Estimated by a model fitted to DFT

With ML-r²SCAN+rVV10, we obtain for P63/mmc Ti2GaC(0001) on I4/mcm Mo2B(211) a separation work of 5.17 J/m².
With ML-r²SCAN+rVV10, we obtain for Na(110) (Im3̄m) grown on Cu₆Sn₅(100) (C2/c) a separation work of 1.25 J/m².
With ML-r²SCAN+rVV10, we obtain for P6422 TaSi2(10-10) on F-43m InSb(100) (remark: this method failed a lab check: work of separation) a separation work of 1.83 J/m².
Calculations on ZrTe₅(010) (Cmcm) grown on Nb₃Au(100) (Pm3̄n) with ML-r²SCAN+rVV10 yield a separation work of 1.98 J/m².
With ML-r²SCAN+rVV10, we obtain for NiAs(101̄1) (P6₃/mmc) grown on Mo₃Si(111) (Pm3̄n) a separation work of 3.88 J/m².
With ML-r²SCAN+rVV10, we obtain for Re(0001) (P6₃/mmc) grown on CsF(100) (Fm3̄m) (remark: this method failed a lab check: work of separation) a separation work of 0.5 J/m².
Calculations on Fm-3m Ir(110) on Fdd2 PtF4(100) with ML-r²SCAN+rVV10 (remark: this method failed a lab check: work of separation) yield a separation work of 2.07 J/m².
Calculations on MgAu(111) (Pm3̄m) grown on YbIn(111) (Pm3̄m) with ML-r²SCAN+rVV10 yield a separation work of 2.08 J/m².
Calculations on R-3c Ga2O3(01-12) on R-3 ZnSnF6(01-12) with ML-r²SCAN+rVV10 yield a separation work of 0.99 J/m².
Calculations on Fm-3m TiC(100) on Pm-3m NdHg(100) with ML-r²SCAN+rVV10 yield a separation work of 2.29 J/m².
With ML-r²SCAN+rVV10, we obtain for the TiAl(101)/NbSi₂(112̄1) interface (remark: this method has passed no lab check, and failed one on pairs that react) an ideal work of separation (W_sep) of 3.58 J/m².
With ML-r²SCAN+rVV10, we obtain for LaPt₂(110) (Fd3̄m) grown on ScSi(111) (Cmcm) a separation work of 2.65 J/m².
With ML-r²SCAN+rVV10, we obtain for Ta₅N₆(0001) (P6₃/mcm) grown on Hf₂S(0001) (P6₃/mmc) a separation work of 2.78 J/m².
Calculations on PtSe₂(0001) (P3̄m1) grown on ZnSiO₃(010) (C2/c) with ML-r²SCAN+rVV10 (remark: this method failed a lab check: work of separation) yield a separation work of 0.34 J/m².
With ML-r²SCAN+rVV10, we obtain for Ag₂BaSnSe₄(010) (I222) grown on BaSe₃(100) (P4̄2₁m) a separation work of 0.49 J/m².
Calculations on GaO₂H(100) (Pnma) grown on Rb₂CaH₄(001) (I4/mmm) with ML-r²SCAN+rVV10 yield a separation work of 0.33 J/m².
With ML-r²SCAN+rVV10, we obtain for SiO₂(011̄1) (P3₂21) grown on AlGaAs₂(112) (P4̄m2) [zincblende (110)] a separation work of 1.11 J/m².
Calculations on NbIr₃(100) (Pm3̄m) grown on YSb(100) (Fm3̄m) with ML-r²SCAN+rVV10 yield a separation work of 3.24 J/m².
Calculations on SrHg(100) (Pm3̄m) grown on Pt(110) (Fm3̄m) with ML-r²SCAN+rVV10 yield a separation work of 3.76 J/m².
Calculations on the Pt(111)/VSi-terminated V₃Si(001) interface with ML-r²SCAN+rVV10 (remark: this method has passed no lab check, and failed one on pairs that react) yield an ideal work of separation (W_sep) of 5.39 J/m².
With ML-r²SCAN+rVV10, we obtain for TaB(111) (Cmcm) grown on MgTa₂O₆(100) (P4₂/mnm) (remark: this method failed a lab check: work of separation) a separation work of 1.56 J/m².
Calculations on Fm-3m Ir(111) on Pnma GeSe(100) with ML-r²SCAN+rVV10 (remark: this method failed a lab check: work of separation) yield a separation work of 2.01 J/m².
With ML-r²SCAN+rVV10, we obtain for Fe(100) (Im3̄m) grown on Ca₄Sb₂O(001) (I4/mmm) (remark: this method failed a lab check: work of separation) a separation work of 1.12 J/m².